# Properties predicted by machine learning for possibly hypothetical materials (not calculations)

[ML-r2SCAN] trigonal O9Pt2Sr5 (P321, No. 150), interchange of one Sr atom and one Pt atom, charge: 0: E_f (close antisite pair) = 3.32 eV
[ML-r²SCAN+rVV10] cubic InNRe3 (Pm-3m, No. 221), interchange of one In atom and one Re atom, charge: 0: E_f (close antisite pair) = 2.99 eV
[ML-r²SCAN+rVV10] monoclinic GeLiSSe (C2/m, No. 12), interchange of one Li atom and one Se atom, charge: 0: E_f (close antisite pair) = 1.93 eV
[ML-r2SCAN] cubic Hf3Se (Pm-3n, No. 223), interchange of one Se atom and one Hf atom, charge: 0: E_f (close antisite pair) = 2.31 eV
[ML-r2SCAN] tetragonal Rh9Th2Zr (P4/mmm, No. 123), interchange of one Zr atom and one Th atom, charge: 0: E_f (close antisite pair) = -0.09 eV
[ML-r²SCAN+rVV10] Hg4Br8N2O3 (P21/c), N and O on each other's sites, charge: 0: E_f (close antisite pair) = 2.63 eV
[ML-r2SCAN] YNb3C3 (Pm-3m), Nb and Y on each other's sites, charge: 0: E_f (close antisite pair) = 1.29 eV
[ML-r2SCAN] TaCr2B2Rh3 (Fdd2), Cr and Rh on each other's sites, charge: 0: E_f (close antisite pair) = 0.67 eV